Estimates, from a fitted model

Columns: ML-estimated band gap [eV]; ML-estimated Debye temperature θ_D [K]
Zn3Cs2S4 3.98 226
tellurium dibromide (Pnma, orthorhombic) 1.99 126
InSiAgS4 2.89 237
AgGaCr3.8In0.2S8 1.58 317
CsLa2AgSe4 (Cmcm) 2.06 187
Hf2Rb5Sb3F22 5.47 208
AlPNa7C2NO5 4.17 431
In8S2.9Te12.1 1.09 164
NiK2N4O12 3.67 291
CsSnEu3Te7 0.66 141
CaNd2Pb3S10 1.49 233
KTaS3 1.12 222
BaCd0.98Zn0.02Se2O6 4.51 255
GdAs2BiO8 3.91 355
Sn0.94Ca0.06S 1.18 227
AgFeCs4I7 2.50 107
La2GdTi3CrO11 2.11 488
Bi2Se2.05Te0.95 0.24 175
BiGaGd4S9 2.14 260
Mn0.3Zn0.7O 2.98 413
MgIn4S7 2.28 266
Sn2SbSe1.7S0.3I3 1.51 140
Cs2SnBr5.3Cl0.7 3.01 116
CuIn3Cs2Se6 1.66 162
Ag2Te0.9S0.1 0.28 144
Sb0.9W0.1I3 1.78 108
H2Cd3(MnO3)4 (P-1) 1.73 399
ZrIrBi0.08Sb0.92 (F-43m, cubic) 1.78 293
HfKPSe5 1.86 166
V6Ti2Eu3Nd3S28 0.93 276
TaCu3Se0.05S3.95 2.79 257
TiS2.85Se0.15 0.95 332